Source of all values: a machine-learned model estimating the named method's output, not calculations or measurements. Some random noise has been added.

Applied to the Y(0001)/ZrO₂(001) (tetragonal zirconia structure) interface with Cl at an areal density of 12.0 nm^-2 (remark: this method failed a lab check: a work of adhesion's change between two substrates), ML-estimated r2SCAN+rVV10 gives the work of adhesion (energy per area to part the interface into relaxed surfaces, leaving the impurity where the energy is lower) as about 1.37 J m⁻².
System: In(101) on MoSi-ended Mo₃Si(001) (A15 type) with 0.92 ML of Zr trapped beneath the film (remark: not checked against measurements); functional: ML-estimated r2SCAN meta-GGA; relaxed work of adhesion: about 2.29 J m⁻².
With ML-estimated r2SCAN+rVV10, the relaxed adhesion energy (work per area to split the interface, minimized over which surface keeps the impurity) for AgMg(110) in contact with W₂B(101) (CuAl2 type) across an interface containing N at a dose of 6.6e14 cm^-2 (remark: this method has passed no lab check, and failed one on pairs that react) is about 2.31 J m⁻².
For NiAl(110)/HfO₂(111) (baddeleyite structure) with H at an areal density of 2.7 nm^-2 between film and substrate (remark: this method failed a lab check: a work of adhesion's change between two substrates), ML-estimated r2SCAN+rVV10 gives the relaxed work of adhesion as about 1.2 J m⁻².
The predicted minimum segregation energy (interface minus semiconductor interior, at the most favourable site) for the Zn_i defect at the plane of contact between ScNiSi (relaxed from COD 1523283) and Si(100) (remark: an idealized interface), using ML-estimated r2SCAN meta-GGA, is -1.50 eV.
Applied to the Al(001)-on-TiSi₂(001) (C49 structure) interface carrying H at a coverage of 1 ML (remark: this method has passed no lab check, and failed one on pairs that react), ML-estimated r2SCAN+rVV10 gives the relaxed separation energy per unit area as about 1.16 J m⁻².
Applied to the Taᵢ-Hᵢ associate in zinc blende GeSi (compositionally ordered alloy), ML-estimated HSE06 hybrid DFT gives the association energy (neutral defects, energy released on pairing) as 1.6 eV.
The dopant segregation energy that ML-estimated r2SCAN meta-GGA assigns to a single Zn atom replacing Si at the YIr/Si(100) interface (remark: an idealized interface) is about -1.70 eV.
In the ML-estimated HSE06 hybrid DFT description of a vacancy of Zn next to Sr on Zn's site in ZnTe (F-43m), the binding energy E_b (energy cost of separating the pair) for neutral defects is 0.6 eV.
The value we adopt for the ML-estimated r2SCAN meta-GGA interface segregation energy (lowest-energy interface site minus semiconductor bulk site) of the EuSi₂/Si(100) heterointerface hosting W at an interstitial site (remark: an idealized interface) is -3.5 eV.
The value we adopt for the ML-estimated HSE06 hybrid DFT binding energy (positive if they attract) (between neutral defects) of the Cl interstitial neighboring the H interstitial (Cl_i–H_i) in Si (silicon) is 1.2 eV.
With ML-estimated HSE06 hybrid DFT, the interstitial-to-cluster binding energy for an extra Fe atom between lattice sites attached to a dopant-vacancy complex of composition AsV in diamond cubic silicon (remark: all defects neutral) is 3.7 eV.
Within ML-estimated HSE06 hybrid DFT, the incremental interstitial binding energy for diamond cubic Si (Fd-3m) containing one S atom in an interstitial position attached to a dopant-vacancy complex of composition C4V (remark: all defects neutral) comes to 2.8 eV.
Question: For a Se–Zr defect pair (Se_Ge–Zrᵢ) in zinc-blende SiGe (ordered alloy structure), what is the pairing energy (positive = bound) for neutral pair from neutral constituents in ML-estimated HSE06 hybrid DFT? Answer: 1.0 eV.
The ML-estimated r2SCAN+rVV10 value of the relaxed separation work (lower of the values for leaving the impurity on the film or on the substrate) for the Ni(001)/ZrO₂(1̄11) (baddeleyite structure) junction incorporating 6.8 atoms/nm² of O (remark: this method failed a lab check: a work of adhesion's change between two substrates) is 1.5 J m⁻².
For a system consisting of Sc on Si's site next to Zn on Si's site in diamond cubic Si (Fd-3m), the ML-estimated HSE06 hybrid DFT binding energy for neutral pair from neutral constituents (positive means attraction) is 1.68 eV.
For SrMoO₄(112) (scheelite type) coated with Pt(001), with a sheet density of 8.4e14 Cl atoms per cm² at the boundary (remark: this method failed a lab check: a work of adhesion's change between two substrates), ML-estimated r2SCAN+rVV10 gives the relaxed interfacial work of separation as 0.6 J m⁻².
